## La2Pt2S5 (space group P42/m)
ML-DFT-r2SCAN results
bulk modulus K: 86 GPa

## caesium chlorate (space group R3m), (12-32) face
ML-DFT-r2SCAN results
E_vac − E_VBM: 6.46 eV

## Ti5Si3 on β-Ga2O3(001)
ML-r2SCAN with HSE06 band edges results
remark: this method failed a lab check
electron barrier height: -0.03 eV

## zinc chromium copper oxide (ZnCrCu2O6) (space group Cmc2_1)
ML-DFT-r2SCAN results
optical dielectric constant: 5.49

## Ni2Ir intermetallic (space group Cmcm), pair of Ir_Ni and Ni_Ir antisite defects, charge: 0
ML-DFT-r2SCAN results
formation energy of a pair of neighbouring anti-site defects: 0.10 eV

## amorphous Ta1O1.82N0.45 on GaSb
ML-r2SCAN with hybrid band edges results
remark: a learned potential made the glass; this method failed a lab check
conduction band discontinuity (Ta1O1.82N0.45 minus GaSb): 1.01 eV

## Cs4MgZnTe7S (space group C2/c)
ML-r2SCAN+rVV10 results
formation energy from the elements: -0.93 eV per atom

## Sr3MgON2 (space group P4/mmm), (1 1 0) face
ML-DFT-r2SCAN results
E_vac − E_VBM: 2.61 eV

## AgAlP2S6 (space group Fdd2), O on the S site, growth conditions most conducive to defect formation
ML-r2SCAN with HSE06 band edges results
remark: further charges may be stable
ΔHf (EF = E_VBM + Eg/2): 0.72 eV

## Y4HgN2S (space group P-6m2)
ML-DFT-r2SCAN results
formation energy from the elements: -1.63 eV per atom

## a-(B2O3)0.44(TiO2)0.4(Al2O3)0.16
ML-r2SCAN+rVV10 results
remark: a learned potential made the glass
gravimetric density: 2.64 g/cm3

## Pnnm CaCl2(100) on R-3m Sr2NI(0001)
ML-r2SCAN+rVV10 results
remark: this method failed a lab check
work of separation per unit area: 0.25 J/m^2